ML estimates for materials that may not exist (not first-principles results).

[ML-r2SCAN with HSE06 band edges] Nb1 O4 Y1 (space group C2/c, #15), yttrium-site zirconium (remark: further charges may be stable): donor level (+1/0) above Ev = 4.29 eV
[an ML model of a dielectric-dependent hybrid + spin-orbit coupling] K0.5Na0.5TaO3/LaInO3 on Ba0.5Sr0.5HfO3(001) (remark: this method failed a lab check): conduction band step from K0.5Na0.5TaO3 to LaInO3 = 1.23 eV
[ML-r2SCAN+U+rVV10] Co4 Mo2 O14 Sr3 (space group P1, #1): heat of formation = -2.07 eV/atom
[ML-r²SCAN] HfTi3Ni2Al2 (space group Pn-3m): bulk modulus = 140 GPa
[ML-r²SCAN] Er1 Nb1 O4 (space group P4/nmm, #129): mh = 2.24 mₑ
[ML-r2SCAN+rVV10] La0.56Al0.26Zr0.18O1.59 glass (remark: a learned potential made the glass): density (d) = 5.49 g/cm³
[ML-r2SCAN+rVV10] C6H6NNaO3Se (space group P2_1/c, #14): me* = 4.6 mₑ
[ML-r2SCAN+rVV10] In31 Mn1 P31 Se1 (space group R3m, #160): estimated VBM–CBM gap = 0.92 eV
[ML-r2SCAN+rVV10] CrSi2-type NbGe2(10-10)/cubic GaAs(100), fit 2 (remark: this method failed a lab check): work of separation = 1.95 J/m2
[ML-r2SCAN+rVV10] Br6 Ca1 Na4 (11-20) (space group R-3c, #167): surface energy γ = 0.28 J/m2
[ML-r²SCAN] ScCd (space group Pm-3m), Cd and Sc on each other's sites, charge: 0: formation energy of a close antisite pair = 1.54 eV
[ML-r²SCAN] Ag1 Fe1 Mg2 Se4 (001) (space group I-42m, #121): surface energy γ = 0.58 J/m2
[ML-r2SCAN+rVV10 with HSE06 band edges] body-centered cubic Mo(100) on a rhombohedral BaGeF6(10-10) substrate (remark: this method failed a lab check): Schottky barrier height for electrons = 1.43 eV
[ML-HSE06] La4C2Br5 (space group Immm): estimated VBM–CBM gap = 0.00 eV
[ML-r2SCAN+rVV10] Fm-3m MgSe(100) on I-42d AgAlSe2(101) (remark: this method failed a lab check): work of separation = 0.47 J/m2
[ML-r2SCAN+rVV10] BL YI3 (remark: this method failed a lab check): work of separation = 0.171 J/m2
[ML-r2SCAN+rVV10] Ga0.68Si0.19Sc0.13OxNy glass (N/(N+O) = 0.16) (remark: a learned potential made the glass): density (d) = 4.48 g/cm³
[ML-r2SCAN+rVV10] Co3 La1 Sr1 (space group I4mm, #107): G = 21.2 GPa
[ML-r²SCAN] Al2 O4 Zn1 (space group Imma, #74): clamped-ion dielectric permittivity ε(∞) = 3.30
[ML-r²SCAN] Na1 S2 Sb1 (322) (space group P1, #1): surface energy γ = 0.23 J/m2
[ML-HSE06 + spin-orbit coupling] In0.625Ga0.375As/Al0.4375Ga0.5625As0.8125Sb0.1875 on Ge(110) (remark: this method failed a lab check): conduction band step from In0.625Ga0.375As to Al0.4375Ga0.5625As0.8125Sb0.1875 = 0.66 eV
[ML-r²SCAN] CdI2 (space group P42/mnm), (110) surface: VBM depth below vacuum = 6.48 eV
[ML-r²SCAN] GdB2 on InGaAs2(001): areal energy density of the interface = -0.17 J/m2
[ML-r²SCAN] CoV on amorphous HfSiO4 (remark: a learned potential made the glass): work per unit area to separate the interface without relaxation = 1.68 J/m2
[ML-r²SCAN] Hf2 Mo3 N6 (space group P6_3/mcm, #193), neutral nitrogen monovacancy, N-rich conditions: defect formation energy = 1.88 eV
[ML-HSE06] Ca3 In2 O6 (space group P2, #3): clamped-ion dielectric permittivity ε(∞) = 3.64
[ML-r²SCAN] Ga5 Ge1 (space group I4/mcm, #140), Ge_Ga + Ga_Ge antisite pair, charge: 0: formation energy of a close antisite pair = 0.13 eV
[ML-r2SCAN+rVV10] BL SrCl2O4 (remark: this method failed a lab check): work of separation = 0.317 J/m2
[ML-r2SCAN+rVV10 with HSE06 band edges] monolayer Bi2Te3 on Pt(100) (remark: this method failed a lab check): Schottky barrier height for electrons = -0.44 eV
[ML-r2SCAN+rVV10] Ca1 Cl3 Rb1 (112) (space group Pnma, #62), from the bulk band edges: VBM depth below vacuum = 7.77 eV
[ML-r²SCAN] Ir3 Pd1 Ru6 Si4 Ta4 (space group P-3m1, #164): estimated VBM–CBM gap = 0.00 eV
[ML-r2SCAN+rVV10] SbO2Cl (space group P4/n), (001) surface: surface energy γ = 0.17 J/m2